Estimated by a model fitted to DFT

ML-r2SCAN+rVV10 predicts that hexagonal Nb$_{5}$N$_{6}$(10$\bar{1}$0) on a hexagonal WN(10$\bar{1}$0) substrate has a work of separation of 2.63 J/m2.
ML-r2SCAN+rVV10 gives cubic YN(100) on a rhombohedral Ga$_{2}$O$_{3}$(10$\bar{1}$1) substrate a work of separation of 1.71 J/m2.
ML-r2SCAN+rVV10 gives monoclinic CoGe(001) on an orthorhombic InGaN$_{2}$(100) [wurtzite (11-20)] substrate (remark: this method failed a lab check: work of separation) a work of separation of 2.52 J/m2.
ML-r2SCAN+rVV10 gives K(110)/Ru-terminated RuSi(111) (remark: this method has passed no lab check, and failed one on pairs that react) a work of separation of 1.16 J/m2.
ML-r2SCAN+rVV10 predicts that tetragonal SrGa$_{4}$(103) on a cubic AuZn(110) substrate has a work of separation of 1.73 J/m2.
ML-r2SCAN+rVV10 gives Fd-3m ZrW2(100) on Cmce Ta3I7(001) (remark: this method failed a lab check: work of separation) a work of separation of 1.06 J/m2.
ML-r2SCAN+rVV10 predicts that I4/mcm Nb5Ge3(110) on Pbcn V2C(110) has a work of separation of 4.77 J/m2.
ML-r2SCAN+rVV10 predicts that orthorhombic OsP$_{2}$(010) on a hexagonal SrAs(10$\bar{1}$0) substrate has a work of separation of 1.47 J/m2.